# Approximate values from a learned model for possibly hypothetical materials (not simulated directly)

W<sub>2</sub>TbAgO<sub>8</sub> (I-4, tetragonal) by ML-DFT-r2SCAN → minimum lattice thermal conductivity κ<sub>min</sub> 0.86 W/mK
In<sub>3</sub>Zn<sub>4</sub>AgLa<sub>2</sub> (P-4m2, tetragonal) by ML-DFT-r2SCAN (remark: probably metallic, and in good metals electrons carry most of the heat) → minimum lattice thermal conductivity κ<sub>min</sub> 0.557 W/mK
V<sub>2</sub>CdLiCsO<sub>7</sub> (Pmc2<sub>1</sub>, orthorhombic) by ML-DFT-r2SCAN → minimum lattice thermal conductivity κ<sub>min</sub> 0.694 W/mK
Li2TiF6 (P21/m) by ML-DFT-r2SCAN → minimum lattice thermal conductivity κ<sub>min</sub> 1.32 W/mK
Pd<sub>9</sub>Ti<sub>2</sub>Sc (P4/mmm, tetragonal) by ML-DFT-r2SCAN (remark: probably metallic, and in good metals electrons carry most of the heat) → minimum lattice thermal conductivity κ<sub>min</sub> 1.03 W/mK
Mg<sub>4</sub>RhY<sub>5</sub> (P4/mmm, tetragonal) by ML-DFT-r2SCAN (remark: probably metallic, and in good metals electrons carry most of the heat) → minimum lattice thermal conductivity κ<sub>min</sub> 0.585 W/mK
ZrMnS<sub>3</sub> (P2<sub>1</sub>/m, monoclinic) by ML-r²SCAN+rVV10 → minimum lattice thermal conductivity κ<sub>min</sub> 0.88 W/mK
In<sub>24</sub>AlMg<sub>4</sub>P<sub>10</sub>C<sub>3</sub> (P6/mmm, hexagonal) by ML-DFT-r2SCAN (remark: probably metallic, and in good metals electrons carry most of the heat) → minimum lattice thermal conductivity κ<sub>min</sub> 0.535 W/mK